Machine-learning estimates, not calculations

Calculations on R-3m Bi(01-15) on Fd-3m LuRh2(111) with ML-estimated r2SCAN+rVV10 yield a work of separation (WoS) of 1.96 J/m².